Formula	Method	Remark	E-modulus [GPa]
melt-quenched amorphous Se0.72Te0.17Si0.11	ML-r2SCAN+rVV10	a learned potential made the glass	13
amorphous Y52Si33Zr15 oxide	ML-r2SCAN+rVV10	a learned potential made the glass	105
melt-quenched amorphous Pb0.4Na0.28Sc0.22Si0.1O1.07	ML-r2SCAN+rVV10	a learned potential made the glass	45
a-Co0.8P0.14B0.06	ML-r2SCAN	a learned potential made the glass; the modulus is about 15% above a fully relaxed glass's	161
melt-quenched amorphous Mo0.64N0.23Ti0.13	ML-r2SCAN	a learned potential made the glass; the modulus is about 15% above a fully relaxed glass's	201
melt-quenched amorphous Hf0.43Zr0.31Zn0.19Ga0.07O1.78	ML-r2SCAN+rVV10	a learned potential made the glass	133
amorphous Al57Zn34In9 oxide	ML-r2SCAN+rVV10	a learned potential made the glass	122
melt-quenched amorphous In0.63Ge0.37O1.69	ML-r2SCAN+rVV10	a learned potential made the glass	96
melt-quenched amorphous Ti0.46Hf0.3Al0.24O1.88	ML-r2SCAN+rVV10	a learned potential made the glass	139
melt-quenched amorphous S0.3P0.29Se0.27Te0.14	ML-r2SCAN+rVV10	a learned potential made the glass	15
melt-quenched amorphous Ge0.39Te0.26Se0.22Sb0.13	ML-r2SCAN+rVV10	a learned potential made the glass	28
melt-quenched amorphous silicon yttrium zirconium oxynitride (Si0.59Y0.22Zr0.19O1.15N0.493)	ML-r2SCAN+rVV10	a learned potential made the glass	119
melt-quenched amorphous aluminum oxynitride (AlO0.309N0.794)	ML-r2SCAN+rVV10	a learned potential made the glass	219
amorphous Zn38N32W24Sn6 oxide	ML-r2SCAN+rVV10	a learned potential made the glass	52
melt-quenched amorphous Te0.36Ba0.34Ta0.3O1.81	ML-r2SCAN+rVV10	a learned potential made the glass	44
amorphous Sb37Ge15Se48	ML-r2SCAN+rVV10	a learned potential made the glass	23
melt-quenched amorphous Ti19Te33Se48	ML-r2SCAN+rVV10	a learned potential made the glass	23
melt-quenched amorphous titanium tungsten oxynitride (Ti0.87W0.13O1.272N0.572)	ML-r2SCAN+rVV10	a learned potential made the glass	144
melt-quenched amorphous Sb0.7Ag0.12Si0.11Ge0.07	ML-r2SCAN+rVV10	a learned potential made the glass	40
melt-quenched amorphous B0.52Ta0.48	ML-r2SCAN	a learned potential made the glass; the modulus is about 15% above a fully relaxed glass's	295
amorphous C61Mo26H13 at 2.715 g/cm³	ML-r2SCAN+rVV10	a learned potential made the glass	392
a-Ga0.67In0.18Ge0.15	ML-r2SCAN+rVV10	a learned potential made the glass	58
amorphous Ti57Hf35Al8 oxide	ML-r2SCAN+rVV10	a learned potential made the glass	135
amorphous Ge41Bi27In5Se27	ML-r2SCAN+rVV10	a learned potential made the glass	38
melt-quenched amorphous Bi0.71Ta0.25W0.04O1.81	ML-r2SCAN+rVV10	a learned potential made the glass	54
melt-quenched amorphous B0.72Si0.28O1.64	ML-r2SCAN+rVV10	a learned potential made the glass	32
amorphous Zr39Hf36Al25 oxynitride with 16% N	ML-r2SCAN+rVV10	a learned potential made the glass	151
melt-quenched amorphous Hf0.68Si0.32Ox	ML-r2SCAN+rVV10	a learned potential made the glass	115
melt-quenched amorphous Y0.44Ta0.29Zr0.27O1.93	ML-r2SCAN+rVV10	a learned potential made the glass	117
amorphous Ni69Hf13Mg10Nb8 oxide	ML-r2SCAN+rVV10	a learned potential made the glass	114
melt-quenched amorphous Se0.5Zn0.39In0.11	ML-r2SCAN+rVV10	a learned potential made the glass	42
melt-quenched amorphous Fe0.59B0.26Si0.15	ML-r2SCAN	a learned potential made the glass; the modulus is about 15% above a fully relaxed glass's	198